Surrogate-model predictions

- wurtzite GaN [P63mc], Mn(i)–F(i) pair: ML-HSE06 (remark: shallow levels aren't counted) charge-state transition level (1+/2+) referenced to the VBM 0.85 eV
- HfZrO4 [Pc], In(Zr)–As(O) pair, ordered arrangement of the alloy atoms: ML-estimated HSE06 (remark: shallow levels aren't counted) charge-state transition level (2+/4+) referenced to the VBM 1.98 eV